{"compound": "Sc6Nb18TeSe20S3", "space_group": "Immm", "system": "(121) surface", "method": "ML-r2SCAN", "E_surf [J m⁻²]": 0.78}
{"compound": "amorphous Ge21Ti65Se14", "method": "ML-r²SCAN+rVV10", "remark": "a learned potential made the glass", "per-atom formation energy [eV atom⁻¹]": -0.62}
{"compound": "Sc3InBi8As12", "space_group": "P2_12_12_1", "system": "(102) slab, from the bulk band edges", "method": "ML-r²SCAN+rVV10", "ionization potential (IP) [eV]": 4.66}
{"compound": "BaB2Te4", "space_group": "I-4", "method": "ML-r²SCAN+rVV10", "G-modulus [GPa]": 14.5}
{"compound": "CdSe2O5", "space_group": "P2_1/c", "system": "neutral Cd-site vacancy, cadmium-rich environment", "method": "ML-r2SCAN", "defect formation energy [eV]": 6.12}
{"compound": "RhPt3", "space_group": "Pm-3m", "system": "Rh and Pt on each other's sites, charge: 0", "method": "ML-r2SCAN", "close anti-site pair energy [eV]": 0.23}
{"compound": "Ra2Co(SeO3)2N2", "space_group": "R-3m", "method": "ML-r²SCAN+U", "m_h* [m₀]": 6.3}
{"compound": "Al2SiO5", "space_group": "R3m", "system": "temperature: 300", "method": "ML-r2SCAN", "mean κ_lat at 300 K with no phonon–isotope scattering (r2SCAN phonon BTE) [W/m·K]": 25.6}